Machine-learning estimates, not calculations

Calculations on the C_O-Li_Hf pair in ferroelectric orthorhombic HfO2 with ML-estimated HSE06 (remark: shallow levels aren't counted) yield a transition level above valence band (-2/-3) of 3.98 eV.